Estimates for ideal, clean interfaces

When ScAl$_3$(100) deposited on V$_5$Si$_3$(100) is calculated with estimated r²SCAN+rVV10, the work per unit area to separate the interface into two free surfaces is 3.6 J/m².
We ran estimated r²SCAN+rVV10 on Nb$_{21}$S$_8$(100) deposited on Mo$_3$Ge(100) and found that its work per unit area to separate the interface into two free surfaces is 3.9 J/m².
We ran estimated r²SCAN+rVV10 on Al(100) deposited on Cu$_2$CdGeTe$_4$(001) (remark: this method failed a lab check: work of separation) and found that its work per unit area to separate the interface into two free surfaces is 1 J/m².
We ran estimated r²SCAN+rVV10 on YB$_4$(001) deposited on tetragonal MoO$_2$(001) and found that its work per unit area to separate the interface into two free surfaces is 3.5 J/m².
We ran estimated r²SCAN+rVV10 on Ti$_2$N(111) with a Ga(010) overlayer (remark: this method has passed no lab check, and failed one on pairs that react) and found that its reversible work per unit area to separate the interface into two free surfaces is 2.4 J/m².
We ran estimated r²SCAN+rVV10 on Cu(100) deposited on NiMnSb(100) and found that its work per unit area to separate the interface into two free surfaces is 2.8 J/m².
When AlB$_2$(0001) deposited on Sn(100) is calculated with estimated r²SCAN+rVV10, the work per unit area to separate the interface into two free surfaces is 1.2 J/m².
When NbO(100) deposited on SrS(100) is calculated with estimated r²SCAN+rVV10 (remark: this method failed a lab check: work of separation), the work per unit area to separate the interface into two free surfaces is 1.8 J/m².